Estimates from a network trained on simulations.

Crystal; Symmetry; System; Theory; Remark; Result
Sr3Zn2Ga9; Immm; -; ML-r2SCAN; -; minimum principal-axis bare plasma energy ħω_p,min 3.92 eV
CaMg7Zr12O32; Pmn21; -; ML-r2SCAN0, of the electrons alone, at long wavelengths; -; refractive index 1.90
Ag2MgF8; P4/mcc; at 300 K; ML-r2SCAN; -; constant-volume volumetric heat capacity ρc_v 2.58 MJ/(m³ K)
Ca18Hf3Co4Sn10Bi4; P21/c; -; ML-r2SCAN; -; net magnetic moment μ 0.001 Bohr magnetons per atom
Ca8Si4Ni3P4Pd21; R-3m; -; ML-r2SCAN; -; ε_2^inter(5 eV) 5.31
Mg2Ge; Pnma; -; ML-r2SCAN; -; ε_2^inter(3 eV) 28.6
Ba2Os2Cu4P5; I4/mmm; -; ML-r2SCAN; -; unscreened free-carrier plasma energy ħω_p 3.31 eV
TiB(101) (FeB type) covered by Sb(0001); -; -; ML-r2SCAN+rVV10; this method failed a lab check; equilibrium wetting angle θ_eq 1 °
Cd2GeAs4(001)/PbTe(100) interface; -; -; ML-r2SCAN+rVV10 with HSE06 band edges; -; conduction-band edge of Cd2GeAs4 above that of PbTe 0.64 eV
Zr2CuV6; P-3m1; -; ML-r2SCAN; -; mean interband ε″ (800–2500 nm) 57.2
AcAuSe2; Pmn21; -; ML-r2SCAN+rVV10 shifted to the HSE06 gap; -; refractive index at 589 nm for light polarized along c 3.15
Ti7V2O19; P321; -; ML-r2SCAN+U; -; valence-band separation E_v1 − E_v2 within the VBM spin channel 0.008 eV